Surrogate-model predictions for materials that may not exist.

We ran ML-HSE06+SOC on the junction between Ga₀.₅₆₂₅In₀.₄₃₇₅As and AlP₀.₃₁₂₅As₀.₆₈₇₅ grown on InP(001) (remark: this method failed a lab check) and found that its valence-band edge of the first layer above that of the second layer is 0.46 eV.

When the junction between Ge₀.₉₃₇₅Si₀.₀₆₂₅ and AlSb₀.₂₅P₀.₇₅ grown on Si₀.₉₃₇₅Ge₀.₀₆₂₅(110) is calculated with ML-HSE06+SOC (remark: this method failed a lab check), the valence-band edge of the first layer above that of the second layer is 0.96 eV.

When the junction between AlSb₀.₃₇₅As₀.₆₂₅ and Ga₀.₃₁₂₅Al₀.₆₈₇₅As grown on InAs(001) is calculated with ML-HSE06+SOC (remark: this method failed a lab check), the valence-band edge of the first layer above that of the second layer is 0.05 eV.

When In0.3125Ga0.6875As/In0.9375Ga0.0625As0.3125P0.6875 on GaAs(001) is calculated with ML-HSE06+SOC (remark: this method failed a lab check), the valence-band edge of the first layer above that of the second layer is 0.21 eV.

We ran ML-HSE06+SOC on the junction between AlSb₀.₃₁₂₅As₀.₆₈₇₅ and Ge grown on InP(001) (remark: this method failed a lab check) and found that its valence-band edge of the first layer above that of the second layer is -0.86 eV.

When In0.5Al0.5As/Cd0.25Mg0.75S0.3125Se0.6875 on InP0.9375Sb0.0625(110) is calculated with ML-HSE06+SOC (remark: this method failed a lab check), the valence-band edge of the first layer above that of the second layer is 1.50 eV.

We ran ML-HSE06+SOC on the junction between Ga₀.₅₆₂₅In₀.₄₃₇₅As and InP grown on Al₀.₂₅Ga₀.₇₅P(001) (remark: this method failed a lab check) and found that its valence-band edge of the first layer above that of the second layer is 0.49 eV.

We ran ML-HSE06+SOC on the junction between Si₀.₃₁₂₅Ge₀.₆₅₆₂₅Sn₀.₀₃₁₂₅ and Sn₀.₀₆₂₅Ge₀.₉₃₇₅ grown on GaAs(001) (remark: this method failed a lab check) and found that its valence-band edge of the first layer above that of the second layer is -0.35 eV.